Machine-learning estimates, not calculations

ML-predicted hybrid DFT (HSE06) gives Li on the Si site next to Ga on the O site in alpha-quartz silica a binding energy (positive if they attract) (Ga_O(+2) + Li_Si(0) → Ga_O–Li_Si(+2)) of 9.25 eV.